Approximate values: calculated results with some random noise added.

The approximate r2SCAN+rVV10 with HSE06 band edges conduction band discontinuity ΔEc (positive if higher in Rb2Se) for rubidium selenide (111) on top of BaPdS2(110) is 1.27 eV.
The approximate HSE data give the E_bind (energy cost of separating the pair) for Lu_Hf′ + S_O^•••• → (Lu_Hf–S_O)^••• for Lu on Hf's site next to S on O's site in monoclinic HfO2 (P21/c) (remark: a level of Lu_Hf–S_O may be missing) as 1.34 eV.
Applied to a pair made of a nitrogen atom occupying an oxygen lattice site and a lanthanum atom occupying a zirconium lattice site in monoclinic ordered Hf0.5Zr0.5O2 (#7, ordered mixed crystal), approximate PBE0 gives the charge-state transition level (0/-2) referenced to the VBM as 2.67 eV.
The approximate r²SCAN number for the migration barrier for 3D diffusion of migration of the Mo_Co–V_Co pair in hexagonal Co (#194, hcp) is about 0.9 eV.
